Machine-learning estimates, not calculations

## tetragonal FePt(101) grown on cubic Pd(100)
ML-r²SCAN+rVV10 results
work of separation: 3.79 J/m2

## orthorhombic BaPbO₃(100) grown on cubic MgO(100)
ML-r²SCAN+rVV10 results
work of separation: 0.87 J/m2

## cubic Ir(110) grown on hexagonal MoN(10-11)
ML-r²SCAN+rVV10 results
work of separation: 4.34 J/m2

## C2/c Nb2O5(100) on Pnma K2SO4(100)
ML-r²SCAN+rVV10 results
work of separation: 0.62 J/m2

## Cmcm ZrSi(010) on I-4m2 KGa3(112)
ML-r²SCAN+rVV10 results
remark: this method failed a lab check: work of separation
work of separation: 1.73 J/m2

## tetragonal CuAu(101) grown on hexagonal Mg(0001)
ML-r²SCAN+rVV10 results
work of separation: 2.34 J/m2

## Sc(0001) on ZrO2-ended BaZrO3(001) (cubic perovskite structure)
ML-r²SCAN+rVV10 results
remark: this method failed a lab check: a work of adhesion's change between two substrates
work of separation: 1.83 J/m2

## trigonal PdTe₂(0001) grown on rhombohedral Mo₃Te₄(01-12)
ML-r²SCAN+rVV10 results
work of separation: 0.38 J/m2